Machine-learning estimates, not calculations

{"formula": "4H-SiC", "sg": "P6₃mc", "case": "defect pair of I incorporated on the Si sublattice and Ge incorporated on the C sublattice (I_{Si}–Ge_{C})", "xc": "estimated HSE06", "binding energy (positive if bound) for (Ge_{C}-I_{Si})⁺¹ formed from Ge_{C}⁰ + I_{Si}⁺¹ [eV]": 0.46}
{"formula": "monoclinic HfO₂", "sg": "P2₁/c", "case": "defect pair of P incorporated on the O sublattice and Ba incorporated on the Hf sublattice (P_{O}–Ba_{Hf})", "xc": "estimated HSE06", "binding energy (positive if bound) for E_F at midgap [eV]": 1.16}